Formula; Space group; Theory; Result
francium samarium copper sulfide (FrSmCuS3); #63; ML-r²SCAN; hole mass 2.12 m_e
Li8Nb8WMo9B54; #157; ML-r²SCAN; energy of formation -0.55 eV/atom